Surrogate-model predictions

estimated r²SCAN+rVV10 gives SiC(110) [F-43m] deposited on PtF4(110) a work of separation (WoS) of 2.64 J/m².

estimated r²SCAN+rVV10 gives Cu(111) deposited on ScAl3(100) a work of separation (WoS) of 3.15 J/m².

estimated r²SCAN+rVV10 gives TbMg(100) deposited on Ta2Si(211) a work of separation (WoS) of 3.06 J/m².

estimated r²SCAN+rVV10 gives Ti2O(01-11) deposited on ZrC(100) a work of separation (WoS) of 2.69 J/m².

estimated r²SCAN+rVV10 predicts that TaC(100) deposited on MgTe2(100) (remark: this method failed a lab check: work of separation) has a work of separation (WoS) of 0.82 J/m².

estimated r²SCAN+rVV10 predicts that FeAl3Si2(001) deposited on HfPdSn(100) (remark: this method failed a lab check: work of separation) has a work of separation (WoS) of 2.96 J/m².

estimated r²SCAN+rVV10 predicts that hexagonal Co(10-10) deposited on KrF2(101) (remark: this method failed a lab check: work of separation) has a work of separation (WoS) of 3.3 J/m².

estimated r²SCAN+rVV10 gives ScTaO4(010) deposited on MgSb2O6(101) a work of separation (WoS) of 1.31 J/m².

estimated r²SCAN+rVV10 predicts that TaNi2(110) deposited on Cu2MgSiSe4(010) (remark: this method failed a lab check: work of separation) has a work of separation (WoS) of 1.72 J/m².

estimated r²SCAN+rVV10 predicts that Fe3Al(110) deposited on NdB6(111) has a work of separation (WoS) of 2.71 J/m².

estimated r²SCAN+rVV10 gives I4/mmm In(110) on P3221 SiO2(01-11) (remark: this method failed a lab check: work of separation) a work of separation (WoS) of 0.95 J/m².

estimated r²SCAN+rVV10 predicts that Au(111) on Ti2N(101) (anti-rutile structure) (remark: this method has passed no lab check, and failed one on pairs that react) has an interfacial cleavage energy of 3.04 J/m².

estimated r²SCAN+rVV10 gives Pm-3m NdCd(100) on Im-3m Cs(100) a work of separation (WoS) of 0.67 J/m².

estimated r²SCAN+rVV10 predicts that Cu(100) deposited on PtGe2(010) has a work of separation (WoS) of 2.67 J/m².

estimated r²SCAN+rVV10 gives Fm-3m Pd(110) on C2/c ZnSiO3(110) (remark: this method failed a lab check: work of separation) a work of separation (WoS) of 1.24 J/m².

estimated r²SCAN+rVV10 gives Ag2BaS2(10-11) deposited on PbS(100) a work of separation (WoS) of 0.66 J/m².